Machine-learning estimates, not calculations

compound	theory	work of separation [J/m²]
Os (101̄0) [P6₃/mmc] deposited on Sr (0001) [P6₃/mmc]	ML-r2SCAN+rVV10	2.83